Estimated by a model fitted to DFT

ML-predicted r2SCAN+rVV10 predicts that a D8m V₅Si₃(110)/orthorhombic InOF(011) junction (remark: this method failed a lab check: work of separation) has a work of separation (WoS) of 2.57 J m⁻².
ML-predicted r2SCAN+rVV10 predicts that Cmcm NbB(111) on P6/mmm YCu5(10-10) has a work of separation (WoS) of 3.22 J m⁻².
ML-predicted r2SCAN+rVV10 gives P4/mmm MnIr(110) on Fm-3m ZrO2(110) (remark: this method failed a lab check: work of separation) a work of separation (WoS) of 2.02 J m⁻².
ML-predicted r2SCAN+rVV10 gives a hexagonal MoC(10-10)/tetragonal Co₂B(110) junction a work of separation (WoS) of 5.44 J m⁻².
ML-predicted r2SCAN+rVV10 gives a cubic YPt₃(111)/cubic ScAl₃(111) junction a work of separation (WoS) of 3.92 J m⁻².
ML-predicted r2SCAN+rVV10 predicts that I4/mmm HfH2(101) on Pnma ZrGe(110) has a work of separation (WoS) of 1.92 J m⁻².
ML-predicted r2SCAN+rVV10 predicts that Pnma GdAlO3(001) on P21/m HfSe3(001) has a work of separation (WoS) of 0.59 J m⁻².
ML-predicted r2SCAN+rVV10 gives a hexagonal MoC(10-10)/TiSi₂(010) [Fddd] junction a work of separation (WoS) of 3.81 J m⁻².
ML-predicted r2SCAN+rVV10 predicts that a CdI2-type PdTe₂(0001)/hexagonal Ti(10-10) junction has a work of separation (WoS) of 3.03 J m⁻².
ML-predicted r2SCAN+rVV10 gives a cubic GaP(110)/orthorhombic CaSnO₃(001) junction a work of separation (WoS) of 1.4 J m⁻².
ML-predicted r2SCAN+rVV10 gives Fm-3m Au(111) on Pmn21 Ag3AsS4(010) (remark: this method failed a lab check: work of separation) a work of separation (WoS) of 0.9 J m⁻².
ML-predicted r2SCAN+rVV10 predicts that a cubic CaF₂(110)/monoclinic Cu₂GeS₃(010) junction has a work of separation (WoS) of 0.77 J m⁻².
ML-predicted r2SCAN+rVV10 gives a tetragonal CuAu(110)/cubic Mo₃Ga(111) junction a work of separation (WoS) of 3.59 J m⁻².
ML-predicted r2SCAN+rVV10 predicts that a tetragonal Ca₄As₂O(001)/cubic InP(110) junction has a work of separation (WoS) of 0.63 J m⁻².
ML-predicted r2SCAN+rVV10 predicts that I4/mcm Ni2B(110) on P63/mmc Ti2InN(0001) has a work of separation (WoS) of 5.06 J m⁻².
ML-predicted r2SCAN+rVV10 gives P43212 Y2Ge2O7(001) on Fm-3m KBr(100) a work of separation (WoS) of 0.59 J m⁻².